Tl2PbHfS4 (C2/c) was studied in ML-DFT-HSE06, where its electronic polarisability equals 35.2 Å³ per formula unit.
Mg incorporated on the In sublattice in Ag2InAlTe4 (I-4, no. 82) was studied in ML-r²SCAN+rVV10 with HSE06 band edges (remark: further charges may be stable), where its transition level below conduction band (0/-1) equals 1.49 eV.
CsC2N7O6 (P-1, no. 2) was studied in ML-DFT-r2SCAN, where its strongest infrared line's intensity equals 625 km/mol.
Ca2ZrNb3N6 (C2/m, no. 12) was studied in ML-DFT-r2SCAN, where its interband ε2 (0.5 eV) equals 25.9.